## V5Mo4Mn (P4/mmm)
ML-DFT (r2SCAN) results
bulk modulus under hydrostatic loading: 188 GPa

## Zn4In3GaAg4S12 (P212121)
ML-DFT (r2SCAN) results
bulk modulus under hydrostatic loading: 64 GPa

## LiCaNb3O6 (P1)
ML-DFT (r2SCAN) results
bulk modulus under hydrostatic loading: 153 GPa

## Ba2Zn(AsO4)2 (P21/c)
ML-r2SCAN+U results
bulk modulus under hydrostatic loading: 54 GPa

## Ag2CoI4 (I-4)
ML-r2SCAN+rVV10 results
bulk modulus under hydrostatic loading: 18 GPa

## Ag4InCl8 (R-3m)
ML-DFT (r2SCAN) results
bulk modulus under hydrostatic loading: 27 GPa

## As4S4 (C2/c)
ML-r2SCAN+rVV10 results
bulk modulus under hydrostatic loading: 12 GPa

## MgZr2SbN (Pmn21)
ML-r2SCAN+rVV10 results
bulk modulus under hydrostatic loading: 111 GPa

## Cd2As (C2/m)
ML-r2SCAN+rVV10 results
bulk modulus under hydrostatic loading: 47 GPa

## SrAuZn2Ge (I4mm)
ML-DFT (r2SCAN) results
bulk modulus under hydrostatic loading: 72 GPa

## ZrNiPtIn (F-43m)
ML-DFT (r2SCAN) results
bulk modulus under hydrostatic loading: 167 GPa

## CuHg(SeO3)2 (P21/c)
ML-r2SCAN+U results
bulk modulus under hydrostatic loading: 35 GPa

## Ti3AlC (Cmcm)
ML-DFT (r2SCAN) results
bulk modulus under hydrostatic loading: 152 GPa

## Mg2YAlSe (P4/mmm)
ML-r2SCAN+rVV10 results
bulk modulus under hydrostatic loading: 59 GPa

## Sr4Be2Bi5 (P-62c)
ML-r2SCAN+rVV10 results
bulk modulus under hydrostatic loading: 37 GPa

## AgAuZnPSe4 (I-4)
ML-r2SCAN+rVV10 results
bulk modulus under hydrostatic loading: 56 GPa

## Y6FeAs2 (Pmc21)
ML-DFT (r2SCAN) results
bulk modulus under hydrostatic loading: 63 GPa

## Ba2PtZn2 (C2/m)
ML-DFT (r2SCAN) results
bulk modulus under hydrostatic loading: 30 GPa

## Cs2Ba3Sn2S8 (P-1)
ML-r2SCAN+rVV10 results
bulk modulus under hydrostatic loading: 25 GPa

## CdAsAu (Cm)
ML-r2SCAN+rVV10 results
bulk modulus under hydrostatic loading: 57 GPa

## V2Co3Ga2 (R-3m)
ML-DFT (r2SCAN) results
bulk modulus under hydrostatic loading: 172 GPa

## RbLiPbO3 (C2/c)
ML-r2SCAN+rVV10 results
bulk modulus under hydrostatic loading: 54 GPa

## Ca2GaAl2 (Immm)
ML-DFT (r2SCAN) results
bulk modulus under hydrostatic loading: 46 GPa

## Pd7AgAs2 (I4/mmm)
ML-DFT (r2SCAN) results
bulk modulus under hydrostatic loading: 151 GPa

## TaPtAuIn (P4mm)
ML-DFT (r2SCAN) results
bulk modulus under hydrostatic loading: 160 GPa

## SbGa2Al4 (Cmmm)
ML-DFT (r2SCAN) results
bulk modulus under hydrostatic loading: 66 GPa

## SrHgF4 (P4/mmm)
ML-DFT (r2SCAN) results
bulk modulus under hydrostatic loading: 83 GPa

## Y2BaIrO6 (P21/c)
ML-DFT (r2SCAN) results
bulk modulus under hydrostatic loading: 130 GPa

## Sr3Y4Zn4Cu2Ru2 (P3m1)
ML-DFT (r2SCAN) results
bulk modulus under hydrostatic loading: 46 GPa

## Ca2MnIrO6 (I4/m)
ML-r2SCAN+U results
bulk modulus under hydrostatic loading: 157 GPa

## PdPt2Au (P4/mmm)
ML-DFT (r2SCAN) results
bulk modulus under hydrostatic loading: 214 GPa

## Ca3GeF8 (Cm)
ML-DFT (r2SCAN) results
bulk modulus under hydrostatic loading: 52 GPa